Machine-learning estimates, not calculations

Crystal; Functional; Remark; Work of separation [J/m²]
orthorhombic Co2Si (101) on a cubic CsPbF3 (100) substrate; ML-estimated r2SCAN+rVV10; this method failed a lab check: work of separation; 1.01
Pm-3m ScPt3(111) on Pm-3m TlBr(110); ML-estimated r2SCAN+rVV10; this method failed a lab check: work of separation; 1.13
hexagonal TiSe (10-10) on a tetragonal TaMoN (001) substrate; ML-estimated r2SCAN+rVV10; -; 0.97
tetragonal TiAl (001) on an orthorhombic Sr2Sn (001) substrate; ML-estimated r2SCAN+rVV10; this method failed a lab check: work of separation; 1.74
hexagonal LaGa2 (0001) on a rhombohedral Tl2O (0001) substrate; ML-estimated r2SCAN+rVV10; this method failed a lab check: work of separation; 1.2
Ni (001) on top of Ta-ended Ta2B (001); ML-estimated r2SCAN+rVV10; this method has passed no lab check, and failed one on pairs that react; 5.44
TiAl(101) on In2O3(11−20) (corundum structure); ML-estimated r2SCAN+rVV10; this method failed a lab check: a work of adhesion's change between two substrates; 3.26
P-3m1 PtTe2(0001) on Fm-3m SrF2(110); ML-estimated r2SCAN+rVV10; this method failed a lab check: work of separation; 0.25
tetragonal MgSiAs2 (101) on a tetragonal Cu2CdSiTe4 (001) substrate; ML-estimated r2SCAN+rVV10; -; 0.84
Ta (110) on top of YB2 (10−11); ML-estimated r2SCAN+rVV10; this method has passed no lab check, and failed one on pairs that react; 3.41
Sn(100) on CaZrO3(001) (orthorhombic perovskite structure); ML-estimated r2SCAN+rVV10; this method failed a lab check: a work of adhesion's change between two substrates; 0.72
cubic Al (111) on an orthorhombic YScO3 (110) substrate; ML-estimated r2SCAN+rVV10; this method failed a lab check: work of separation; 1.44
Pm-3m HoMg(100) on Pnma Ba3GeO(010); ML-estimated r2SCAN+rVV10; this method failed a lab check: work of separation; 1.38
tetragonal In (001) on a hexagonal MoS2 (0001) substrate; ML-estimated r2SCAN+rVV10; this method failed a lab check: work of separation; 0.41
hexagonal Ru (0001) on a hexagonal Sc5Ge3 (10-10) substrate; ML-estimated r2SCAN+rVV10; -; 4.17
Fm-3m DyH2(110) on P-3m1 Li2CeP2(0001); ML-estimated r2SCAN+rVV10; this method failed a lab check: work of separation; 1.01
tetragonal Hf2Ge (112) on a cubic Rh (111) substrate; ML-estimated r2SCAN+rVV10; -; 4.89
tetragonal YSi2 (103) on a hexagonal Pd2Ge (10-10) substrate; ML-estimated r2SCAN+rVV10; -; 2.63
tetragonal Ni3P (110) on a TiO2 (100) [P42/mnm] substrate; ML-estimated r2SCAN+rVV10; this method failed a lab check: work of separation; 0.81
Ce(001) on TiO2(100) (rutile structure); ML-estimated r2SCAN+rVV10; this method failed a lab check: a work of adhesion's change between two substrates; 2.08
cubic BaS (100) on a tetragonal AgLaOS (001) substrate; ML-estimated r2SCAN+rVV10; -; 1.06
cubic HoTe (100) on an orthorhombic Hf3AlN (001) substrate; ML-estimated r2SCAN+rVV10; -; 1.83
rhombohedral NaNO3 (10-11) on an orthorhombic BiNbO4 (010) substrate; ML-estimated r2SCAN+rVV10; -; 0.43
tetragonal In (001) on a tetragonal Mo5Ge3 (100) substrate; ML-estimated r2SCAN+rVV10; -; 1.82
orthorhombic KO (110) on a hexagonal BN (0001) substrate; ML-estimated r2SCAN+rVV10; -; 0.28
orthorhombic CuSe2 (010) on a tetragonal Ti5Te4 (100) substrate; ML-estimated r2SCAN+rVV10; -; 1.05
cubic LaPt2 (111) on a tetragonal AlGaAs2 (100) [zincblende (110)] substrate; ML-estimated r2SCAN+rVV10; this method failed a lab check: work of separation; 1.89
P4132 Mo3Al2C(100) on Pm-3n Mo3Ga(110); ML-estimated r2SCAN+rVV10; -; 5
cubic Fe4N (110) on a monoclinic LaTaO4 (100) substrate; ML-estimated r2SCAN+rVV10; this method failed a lab check: work of separation; 1.66
hexagonal MoP (10-11) on an orthorhombic NbB (010) substrate; ML-estimated r2SCAN+rVV10; -; 4.4
tetragonal In (101) on an orthorhombic RuAl2 (111) substrate; ML-estimated r2SCAN+rVV10; this method failed a lab check: work of separation; 1.72
Cmcm YGe(010) on P4/mmm PdHg(101); ML-estimated r2SCAN+rVV10; -; 2.15